ML-r2SCAN meta-GGA predicts that V3Sb/β-Ga2O3(100) has an interface energy of 0.25 J/m^2.
ML-r2SCAN meta-GGA predicts that ErAu/ZnO(10-10) has an interface energy of -3.73 J/m^2.
ML-r2SCAN meta-GGA predicts that ScAg on Cd2SeTe(110) has an interface energy of -1.00 J/m^2.
ML-r2SCAN meta-GGA predicts that Ta3B4 on Si(001), with segregated As has an interface energy of 1.64 J/m^2.
ML-r2SCAN meta-GGA predicts that RhTe2/Ga2AsSb(001) has an interface energy of 0.52 J/m^2.
ML-r2SCAN meta-GGA predicts that HfN/Si(110) has an interface energy of 1.37 J/m^2.
ML-r2SCAN meta-GGA predicts that Ti3Pd5/AlP(001) has an interface energy of 0.48 J/m^2.
ML-r2SCAN meta-GGA gives V3Pt/diamond(110) an interface energy of 3.41 J/m^2.
ML-r2SCAN meta-GGA gives Ni3Si on ZnSe(110) an interface energy of 1.56 J/m^2.
ML-r2SCAN meta-GGA gives ZrNi2Si2/ZnO(0001) an interface energy of -1.57 J/m^2.
ML-r2SCAN meta-GGA gives TiZn2/ZnO(10-10) an interface energy of 0.00 J/m^2.
ML-r2SCAN meta-GGA gives MgAu/CdS(10-10) an interface energy of -0.10 J/m^2.
ML-r2SCAN meta-GGA predicts that PtGe2/GaAs(001) has an interface energy of 0.78 J/m^2.
ML-r2SCAN meta-GGA predicts that ZrB12/Ge(001) has an interface energy of 1.51 J/m^2.
ML-r2SCAN meta-GGA gives Y5Ge3 on β-Ga2O3(-201) an interface energy of -4.59 J/m^2.
ML-r2SCAN meta-GGA predicts that YB12 on AlSb(001) has an interface energy of 1.40 J/m^2.
ML-r2SCAN meta-GGA gives Gd3Si5/AlSb(110) an interface energy of 0.24 J/m^2.
ML-r2SCAN meta-GGA predicts that FeCo2Si on Si(001) has an interface energy of 2.27 J/m^2.
ML-r2SCAN meta-GGA gives Pt2Te3 on AlN(0001) an interface energy of 2.05 J/m^2.
ML-r2SCAN meta-GGA predicts that ZrNi2Ga/ZnO(10-10) has an interface energy of -1.21 J/m^2.
ML-r2SCAN meta-GGA gives Pt2Sn3/O-terminated diamond(110) an interface energy of 1.56 J/m^2.
ML-r2SCAN meta-GGA predicts that HfIr3 on AlGaN2(10-10) has an interface energy of 1.80 J/m^2.
ML-r2SCAN meta-GGA gives TiPt8/CdSe(10-10) an interface energy of 0.88 J/m^2.
ML-r2SCAN meta-GGA gives HfGe/α-Ga2O3(0001) an interface energy of -3.32 J/m^2.